Surrogate-model predictions

Q: What does surrogate HSE06 give for the nearest-neighbour pair of one Be atom in place of a host Si atom and W on the C sublattice in 4H-SiC (remark: shallow levels aren't counted)?
A: The E(+1/0) − E_VBM is 0.12 eV.